Estimated by a model fitted to DFT

LaNi2(110)/MoB2(01-12) was studied in estimated r²SCAN+rVV10, where its work of separation equals 3.72 J/m².
BaPd(010)/LaMg3(111) was studied in estimated r²SCAN+rVV10, where its work of separation equals 1.09 J/m².
YNi2(100)/BaTe(100) was studied in estimated r²SCAN+rVV10 (remark: this method failed a lab check: work of separation), where its work of separation equals 1.33 J/m².
Within estimated r²SCAN+rVV10, NbAs2(20-1)/LiZnN(100) (remark: this method failed a lab check: work of separation) is found to have a work of separation of 1.25 J/m².
a film of Cu(001) on O-terminated PtCoO2(01−11) was studied in estimated r²SCAN+rVV10 (remark: this method has passed no lab check, and failed one on pairs that react), where its work of separation equals 2.25 J/m².
Pm-3m BaSnO3(110) on I-42d MgSiAs2(101) was studied in estimated r²SCAN+rVV10, where its work of separation equals 1.48 J/m².
Au(111)/KI(100) was studied in estimated r²SCAN+rVV10 (remark: this method failed a lab check: work of separation), where its work of separation equals 0.48 J/m².
Ni3P(110)/BaF2(110) was studied in estimated r²SCAN+rVV10 (remark: this method failed a lab check: work of separation), where its work of separation equals 0.55 J/m².